Neural-network predictions for materials that may not exist (not simulated directly)

formula, symmetry, theory, estimated band gap [eV]
Cu2WS4, I-42m, ML-r²SCAN, 1.66